# Estimates from a network trained on simulations for real and hypothetical materials

[ML-r²SCAN] tetragonal Y-Pt-Ga compound YPt₄Ga₂ in P4₂/mnm, #136: interband ε2 (0.75 eV) = 38
[ML-r²SCAN] Zr4Ge3 in P6/mmm: interband ε2 (0.75 eV) = 34
[ML-r²SCAN] orthorhombic calcium nickel silicide Ca₃Ni₂Si₃ in Cmcm, #63: interband ε2 (0.75 eV) = 29
[ML-r²SCAN] orthorhombic Ti-Ru-Ir compound Ti₆Ru₅Ir in Immm, #71: interband ε2 (0.75 eV) = 21
[ML-r²SCAN] rhombohedral yttrium scandium telluride YScTe₂ in R3̄m, #166: interband ε2 (0.75 eV) = 5
[ML-r²SCAN] orthorhombic yttrium nickel germanide Y₂NiGe₄ in Ibam, #72: interband ε2 (0.75 eV) = 36
[ML-r²SCAN] tetragonal Sr-Au-Sc-Sn compound SrAu₂ScSn in I4̄m2, #119: interband ε2 (0.75 eV) = 23
[ML-r²SCAN] hexagonal Li-Mg compound LiMg₇ in P6̄m2, #187: interband ε2 (0.75 eV) = 74
[ML-r²SCAN] tetragonal calcium aluminum germanide Ca₂Al₇Ge in P4mm, #99: interband ε2 (0.75 eV) = 27
[ML-r²SCAN] Y2Pt6Pb in C2/m: interband ε2 (0.75 eV) = 51
[ML-r²SCAN] orthorhombic Ba-Pd-Sc-Pt compound BaPdScPt₃ in Cmcm, #63: interband ε2 (0.75 eV) = 27
[ML-r²SCAN] orthorhombic Ti-V compound Ti₃V in Pmmn, #59: interband ε2 (0.75 eV) = 46
[ML-r²SCAN] Ge2Au3Al2 in C2/m: interband ε2 (0.75 eV) = 39
[ML-r²SCAN] Zr6ZnSb2 in P-62m: interband ε2 (0.75 eV) = 30
[ML-r²SCAN] rhombohedral Ga-Cu-Ag compound Ga₂CuAg in R3m, #160: interband ε2 (0.75 eV) = 58
[ML-r²SCAN] AgAu7Zn2Sn2 in I4/mmm: interband ε2 (0.75 eV) = 84
[ML-r²SCAN] orthorhombic AuIrS₃Sb in F222, #22: interband ε2 (0.75 eV) = 6
[ML-r²SCAN] orthorhombic Tb-Au-Zn compound TbAu₆Zn₆ in Immm, #71: interband ε2 (0.75 eV) = 83
[ML-r²SCAN] orthorhombic Mn-Rh compound MnRh in Cmmm, #65: interband ε2 (0.75 eV) = 42
[ML-r²SCAN] tetragonal Al-Pd-Pt compound Al₂PdPt₉ in P4/mmm, #123: interband ε2 (0.75 eV) = 73
[ML-r²SCAN] tetragonal Zr-Sn-Ga compound Zr₄SnGa in P4/mcc, #124: interband ε2 (0.75 eV) = 37
[ML-r²SCAN] monoclinic hafnium cobalt silicide Hf₃Co₇Si₄ in C2/m, #12: interband ε2 (0.75 eV) = 41
[ML-r²SCAN] La3Mg3IrAu2 in P-62m: interband ε2 (0.75 eV) = 51
[ML-r²SCAN] hexagonal Sr-Y-V-Ga compound Sr₂YV₁₀Ga₅ in P6/mmm, #191: interband ε2 (0.75 eV) = 39
[ML-r²SCAN] ZrFe9Ni6Ge3B3 in I41/amd: interband ε2 (0.75 eV) = 53
[ML-r²SCAN] rhombohedral titanium tantalum sulfide Ti₄TaS₈ in R3̄m, #166: interband ε2 (0.75 eV) = 20
[ML-r²SCAN] Ca2Ga5 in C2/m: interband ε2 (0.75 eV) = 28
[ML-r²SCAN] Sc4Au2O in I4/mmm: interband ε2 (0.75 eV) = 25
[ML-r²SCAN] cubic Ca-Rh-Mn compound Ca₃Rh₄Mn₁₃ in Pm3̄n, #223: interband ε2 (0.75 eV) = 40
[ML-r²SCAN] tetragonal InLa₄PdSi₁₂ in I4/mmm, #139: interband ε2 (0.75 eV) = 53
[ML-r²SCAN] ZrCo4Pt in R3m: interband ε2 (0.75 eV) = 72
[ML-r²SCAN] Y2CoGa in P21/m: interband ε2 (0.75 eV) = 46